Predictions of a model fitted to DFT for real and hypothetical materials (not first-principles results).

Task: estimate the ML-r2SCAN+rVV10 result for tetragonal Hf2Si (001) covered by triclinic HfZrO4 (001) [baddeleyite (001)] (remark: this method failed a lab check).
Answer: work of separation 3.4 J/m²

Q: What does ML-r2SCAN+rVV10 give for Pnma GeS(001) on I4/mmm Ca4Bi2O(001), fit 2 (remark: this method failed a lab check)?
A: The work of separation is 0.5 J/m².

Task: estimate the ML-r2SCAN+rVV10 result for I4/mcm W5Si3(100) on I4/mmm Ba2ZrO4(001) (remark: this method failed a lab check).
Answer: work of separation 1.4 J/m²

Q: What does ML-r2SCAN+rVV10 give for R-3m CuCrO2(1-102) on P21 HfZrO4(001) [ferroelectric hafnia (100)] (remark: this method failed a lab check)?
A: The work of separation is 1.9 J/m².